amorphous (SiO2)0.53(SrO)0.4(ZnO)0.07 by ML-r2SCAN+rVV10 (remark: a learned potential made the glass) → Young's modulus E 64 GPa
amorphous Co38Fe35B27 (at.%) by ML-DFT (r2SCAN) (remark: a learned potential made the glass; the modulus is about 15% above a fully relaxed glass's) → Young's modulus E 196 GPa
amorphous Hf73Sr21Al6 oxide by ML-r2SCAN+rVV10 (remark: a learned potential made the glass) → Young's modulus E 118 GPa
amorphous Al29Ag13Ge27S31 (at.%) by ML-r2SCAN+rVV10 (remark: a learned potential made the glass) → Young's modulus E 72 GPa